ML-r2SCAN+U+rVV10 predicts that CrCu2RuF13 (P1) has a predicted gap slope with log volume of 0.37 eV.
ML-r2SCAN predicts that Hf6Sc3Ni2As4 (Cmcm, No. 63) has a resistivity times mean free path of 22.0 ×10⁻¹⁶ Ω m².
ML-r2SCAN predicts that BaAc2Ge3S10 (P2_1/m, No. 11) (at 300 K) has a frequency below which heat is carried (90%) of 81 cm-1.
ML-r2SCAN gives MnZn6Si6 (Immm, No. 71) a highest plasma frequency of 4.26 eV.